A fitted model's guesses for possibly hypothetical materials (not simulated directly)

At the ML-r²SCAN level, the neutral point defect V(Ni) in orthorhombic NiSeO4 in Cmcm (μ_Ni at the Ni-rich limit) shows an E_f of 5.33 eV.
According to ML-r²SCAN, the neutral point defect V(Ga) in hexagonal YbGaAl in P6_3/mmc (μ_Ga at the Ga-rich limit) has an E_f of 1.91 eV.
At the ML-r²SCAN level, the neutral point defect V(Ba) in tetragonal BaW4N5 in P4/mmm (μ_Ba at the Ba-rich limit) shows an E_f of 2.67 eV.
At the ML-r²SCAN level, the neutral point defect V(O) in tetragonal TaMo2O6 in P4_2/mnm (μ_O at the O-rich limit) shows an E_f of 5.52 eV.
At the ML-r²SCAN level, the neutral point defect V(La) in rhombohedral La3Ni8Zn in R3m (μ_La at the La-rich limit) shows an E_f of 1.28 eV.
According to ML-r²SCAN, the neutral point defect Va(Ni) in hexagonal VNi3 in P6_3/mmc (μ_Ni at the Ni-rich limit) has an E_f of 1.84 eV.
According to ML-r²SCAN, the neutral point defect V(Cu) in monoclinic La6Cu2C in P2_1/c (μ_Cu at the Cu-rich limit) has an E_f of 0.56 eV.
At the ML-r²SCAN level, the neutral point defect V(Se) in monoclinic Pt2Se3 in C2/m (μ_Se at the Se-rich limit) shows an E_f of 1.43 eV.
According to ML-r2SCAN+rVV10, the neutral point defect V(O) in triclinic BaMgMoO5 in P-1 (μ_O at the O-rich limit) has an E_f of 4.29 eV.
At the ML-r²SCAN level, the neutral point defect V(Rh) in hexagonal WRh5 in P-62m (μ_Rh at the Rh-rich limit) shows an E_f of 2.02 eV.
According to ML-r2SCAN+rVV10, a neutral S vacancy in InGeS3 in P-31m (S-rich) has an E_f of 1.77 eV.
At the ML-r²SCAN level, a neutral Pd vacancy in Lu2MgPd2 in P4/mbm (Pd-rich) shows an E_f of 2.18 eV.
At the ML-r²SCAN level, the neutral point defect V(Ni) in monoclinic Ni3Te2 in P2_1/m (μ_Ni at the Ni-rich limit) shows an E_f of -0.16 eV.
According to ML-r²SCAN, the neutral point defect V(Sc) in tetragonal Sc3Pt5B2 in P4/mbm (μ_Sc at the Sc-rich limit) has an E_f of 3.12 eV.
According to ML-r2SCAN+rVV10, the neutral point defect V(Ba) in orthorhombic Ba9Y7Al7AsRh in Cmcm (μ_Ba at the Ba-rich limit) has an E_f of 1.15 eV.
At the ML-r²SCAN level, the neutral point defect V(C) in tetragonal ordered Zr0.25Ti0.75C in I4/mmm (μ_C at the C-rich limit) shows an E_f of 0.33 eV.